Q: What does ML-r2SCAN+rVV10 give for Ga2Se2N6·2H2O (space group Pnma)?
A: The CBM effective mass is 0.80 m0.